* CuSiAg9Sb2Se10 [C2/c], (131) surface: ML-r²SCAN+rVV10 E_vac − E_VBM 5.3 eV
* Rb3Zr6P6N19 [P21/c]: ML-r²SCAN predicted Eg 2.2 eV
* CsPPd2S [I4/mmm]: ML-r²SCAN predicted Eg 0.0 eV
* α-Al(100) on tetragonal InGaAs2(100) [zincblende (110)], lattice match 2: ML-r²SCAN+rVV10 with HSE06 band edges (remark: this method failed a lab check) n-SBH 0.0 eV
* LiFeGa2Si2 [I4/mmm]: ML-r²SCAN bulk modulus B0 89 GPa
* Li2HfN2 [Ibca], (101) surface: ML-r²SCAN surface energy σ 1.3 J/m2
* Sr2Ga2As3 [C2/m], Te at the As position (Te_As), under the most favorable growth conditions for the defect: ML-r²SCAN with HSE06 band edges (remark: further charges may be stable) formation energy with the Fermi level at midgap 1.3 eV
* Sr2BeIn2MoAs2O12 [Cm]: ML-r²SCAN electron effective mass m* 3 mₑ
* Co–Fe–B–P metallic glass (65 at.% Co, 20 at.% Fe, 6 at.% B and 9 at.% P): ML-r²SCAN (remark: a learned potential made the glass) energy of formation from the elements 0.0 eV per atom
* fcc metallic silver, dilute Ti solute: ML-r²SCAN solution enthalpy referenced to the pure solute element 0.6 eV
* moncheite (platinum ditelluride), (0001) surface: ML-RPBE DFT-RPBE OOH adsorption energy 4.6 eV
* Sc3C [Immm]: ML-r²SCAN+D4 bulk modulus B0 77 GPa